# Estimates from a network trained on simulations

ML-DFT-r2SCAN predicts that a Vac_{Fe}⁰ center in LaFeGe₂ in P2₁/m (Fe-rich chemical potentials) has a formation enthalpy of 0.26 eV.
ML-DFT-r2SCAN gives SnAs2O4 in P42/mbc a hole mass of 1.41 m_0.